Machine-learning estimates, not calculations

Na2O (111) (Fm-3m)/Cu2CdSiSe4 (010) (Pmn21) stack / estimated r2SCAN+rVV10 / ideal work of separation: 0.38 J m⁻²
P63/mmc Tm(0001) on Fddd TiGe2(111) / estimated r2SCAN+rVV10 / ideal work of separation: 3.1 J m⁻²
NdPt2 (111) (Fd-3m)/TiAl (001) (P4/mmm) stack / estimated r2SCAN+rVV10 / ideal work of separation: 3.89 J m⁻²
P-31c Ti3O(0001) on P63/mmc SrCuAs(0001) / estimated r2SCAN+rVV10 (remark: this method failed a lab check: work of separation) / ideal work of separation: 1.01 J m⁻²